Estimated by a model fitted to DFT

formula & theory & work of separation [J/m²] \\
\hline
Pd$_{5}$B$_{2}$(100) deposited on Ta$_{5}$Si$_{3}$(101) & ML-predicted r2SCAN+rVV10 & 4.3 \\
NdS(100) deposited on LaS(100) & ML-predicted r2SCAN+rVV10 & 1.6 \\